Estimated by a model fitted to DFT

When an Al(Zr)-Ge(Zr) pair in ordered Hf0.5Zr0.5O2 (Pc) (ordered alloy structure) is calculated with ML-predicted DFT-HSE06 (remark: shallow levels aren't counted), the transition level above valence band (0/-1) is 1.08 eV.
We ran surrogate DFT-HSE06 on a B(Y)-Y(i) pair in cubic yttria (remark: shallow levels aren't counted) and found that its transition level above valence band (+3/+1) is 3.87 eV.
When S on O's site next to Y on Al's site in α-Al2O3 (R-3c) is calculated with ML-predicted DFT-HSE06 (remark: shallow levels aren't counted), the transition level above valence band (+4/+2) is 0.75 eV.
We ran estimated DFT-HSE06 on Ba on La's site next to interstitial Ni in hexagonal La2O3 (P-3m1) (remark: shallow levels aren't counted) and found that its transition level above valence band (-2/-3) is 5.16 eV.
When Be on Zr's site next to Be on Zr's site in monoclinic ZrO2 (P21/c) is calculated with surrogate DFT-HSE06 (remark: shallow levels aren't counted), the transition level above valence band (-1/-2) is 1.77 eV.
We ran estimated DFT-HSE06 on Ba on Hf's site next to Mo on Hf's site in monoclinic HfO2 (P21/c) (remark: shallow levels aren't counted) and found that its transition level above valence band (+1/0) is 1.03 eV.
We ran ML-estimated DFT-HSE06 on Mg on Al's site next to interstitial N in wurtzite AlN (P63mc) (remark: shallow levels aren't counted) and found that its transition level above valence band (-1/-2) is 3.46 eV.
We ran ML-DFT-HSE06 on a Cl(i)-Ni(i) pair in diamond cubic silicon (remark: shallow levels aren't counted) and found that its transition level above valence band (+1/0) is 1.02 eV.
We ran surrogate DFT-HSE06 on I on Si's site next to interstitial Li in 4H-SiC (P63mc) (remark: shallow levels aren't counted) and found that its transition level above valence band (+4/+3) is 0.55 eV.
We ran estimated DFT-HSE06 on a Mo(C)-Cu(i) pair in C (carbon) (Fd-3m) (remark: shallow levels aren't counted) and found that its transition level above valence band (+3/+2) is 0.59 eV.
When a C(O)-Zn(Hf) pair in zircon-type hafnium orthosilicate is calculated with ML-predicted DFT-HSE06 (remark: shallow levels aren't counted), the transition level above valence band (+2/0) is 3.22 eV.
We ran ML-DFT-HSE06 on a Na(Si)-H(i) pair in ZrSiO4 (zirconium orthosilicate) (I41/amd) (remark: shallow levels aren't counted) and found that its transition level above valence band (+1/0) is 1.15 eV.